1. La2TeO6 (space group P1), at 300 K: ML-r2SCAN meta-GGA κL (isotopically pure) 3.5 W m-1 K-1
2. Ni2PdO4 (space group Fmm2): ML-r2SCAN meta-GGA predicted energy gap 0.36 eV
3. Cs2In2Bi2O (space group #12): ML-r2SCAN+rVV10 valence-band hole effective mass 0.58 mₑ
4. InAsP (62.5% P)/AlSb, (001) orientation, at the in-plane lattice constant of GaSb: ML-HSE06+SOC (remark: this method failed a lab check) valence band offset of InAs0.375P0.625 with respect to AlSb -0.34 eV
5. Ba31ScO31N (space group #99): ML-r2SCAN meta-GGA r2SCAN-calculated ε_inf 4.00
6. Tl2BiP2S7 (space group #15): ML-r2SCAN and r2SCAN+rVV10 static relative permittivity 21.3
7. AlSiTe3 (space group #15): ML-r2SCAN+rVV10 valence-band hole effective mass 0.75 mₑ
8. Zn9GeS10 (space group C2221), (001) surface: ML-r2SCAN meta-GGA IP 5.60 eV
9. CsInWO4ICl (space group #64): ML-r2SCAN meta-GGA lattice contribution to the thermal conductivity at 300 K (directional average, single isotope per element, r2SCAN + BTE) 0.62 W m-1 K-1
10. Sm6Zr4AgO18 (space group #164): ML-r2SCAN meta-GGA electron effective mass 3.0 mₑ
11. interface between V(110) and Ti-terminated Ti5Si3(0001): ML-r2SCAN+rVV10 (remark: this method failed a lab check) interfacial work of separation 3.96 J/m²
12. Y2PuGe2Te (space group #59): ML-r2SCAN meta-GGA predicted energy gap 0.00 eV
13. Pr2Cu2Sb3 (space group #63): ML-r2SCAN meta-GGA electrical resistivity at 300 K 47 μΩ·cm
14. Ca2VS4F (space group #111): ML-r2SCAN meta-GGA predicted energy gap 0.98 eV
15. Pr2O3 (space group P-3m1), (10-11) surface: ML-RPBE C adsorption energy (RPBE) 4.62 eV
16. CaPdS2 (space group #63), sulfur vacancy (VS): ML-r2SCAN+rVV10 with HSE06 band edges (remark: further charges may be stable) (+1/0) donor level above the valence band 0.58 eV
17. Cu (space group Fm-3m), dilute P solute: ML-r2SCAN meta-GGA solution energy referenced to the solute's elemental chemical potential 0.19 eV
18. monolayer WSi2N4 on PtTe2: ML-r2SCAN+rVV10 rigid work of separation 0.28 J/m²
19. Cs3KGe4 (space group #47): ML-HSE06 hybrid DFT predicted energy gap 1.56 eV
20. BaZnCl2F2 (space group #36): ML-r2SCAN meta-GGA predicted energy gap 5.06 eV
21. largely disordered Tl3Mg on a-Al2O3: ML-r2SCAN meta-GGA (remark: a learned potential made the glass) unrelaxed work of adhesion 0.91 J/m²
22. K3ReN3 (space group #14), neutral potassium vacancy (VK), K-rich: ML-r2SCAN meta-GGA ΔEf 1.40 eV
23. ScNiZn (space group #74), (101) slab: ML-RPBE E_ads of OH (RPBE) -1.64 eV
24. In0.25Al0.75As0.125P0.875/InGaAs (18.75% In), (001) orientation, at the in-plane lattice constant of InP: ML-HSE06+SOC (remark: this method failed a lab check) valence band offset of In0.25Al0.75As0.125P0.875 with respect to In0.1875Ga0.8125As -0.62 eV
25. amorphous As26Sb24S14Te26Se10: an ML model of a learned potential density ρ 5.08 g/cm3
26. Zn2TeSe (space group #122), antimony at the tellurium position (SbTe), in the growth that favours it most: ML-r2SCAN+rVV10 with HSE06 band edges (remark: further charges may be stable) defect formation enthalpy with the Fermi energy at midgap 0.48 eV
27. melt-quenched amorphous As17Sb5P7Se71: ML-r2SCAN+rVV10 (remark: a learned potential made the glass) density ρ 4.34 g/cm3
28. P63/mmc CuS(0001) on Fm-3m MgO(100), fit 2: ML-r2SCAN+rVV10 (remark: this method failed a lab check) interfacial work of separation 0.68 J/m²
29. zinc orthosilicate-IV, aluminum at the silicon position (AlSi): an ML model of the study of a defect (r2SCAN, against HSE06's band edges, with one trapped carrier's self-interaction removed) (remark: further charges may be stable) ΔHf of the defect at EF = E_VBM + Eg/2 in its most favorable growth limit 1.51 eV
30. TbPdGa2 (space group Cmcm): ML-r2SCAN meta-GGA unscreened plasma frequency 4.32 eV
31. AcBiO3 (space group R3m): ML-r2SCAN meta-GGA (remark: without LO-TO splitting) highest-frequency Γ mode without LO–TO splitting 523 cm^-1
32. La6Pd2F (space group #139), (107) slab: ML-r2SCAN meta-GGA E_surf 0.80 J/m²